Estimates, from a fitted model

# ML-estimated volume per atom [Å³]; ML-estimated T_m [K]
Li2TiSi3O9: 11.11 1400
calcium molybdenum sulfide (Ca3Mo2S7): 21.1 1500
RbH3SeO5: 13.83 540
CaC5BrO5: 16.05 790
europium silver phosphide (EuAg4P2): 19.32 1100
Ba2AgIO2: 28.3 1500
scandium sulfide (Sc15S22): 21.1 1900
GdGe2Pd: 19.12 1500